Estimates, from a fitted model

For each compound: ML-estimated optical dielectric constant; ML-estimated band gap energy [eV]; ML-estimated melting point [K]
KSrV3F18 2.35, 3.78, 542
aluminum indium nitride Al0.95In0.05N 4.27, 5.43, 2505
BaVF7 2.53, 3.91, 759
Cu2HgGeTe3Se 13.5, 0.52, 897
iron chromium oxide Fe2.556Cr0.284O4 6.2, 1.97, 1748
Ge2Bi2Te4Se 32.5, 0.39, 828
barium titanium zinc oxide BaTi4Zn3O12 5.2, 3.17, 1661
holmium dysprosium iron oxide Ho0.34Dy0.66FeO3 5.2, 1.93, 1945
Ag3PSe3 7.8, 1.99, 784
NaGdTe2 7.0, 2.13, 1515
Zn0.06Cd0.94O 5.2, 2.57, 1521
K2GeTeO6 3.00, 4.09, 1464
LaTaC0.04O3.96 4.57, 4.14, 2048
EuCd3SiN4 6.8, 1.51, 1531
CsFe(CrO4)2 4.14, 1.56, 1070
CdO2 3.76, 3.62, 1272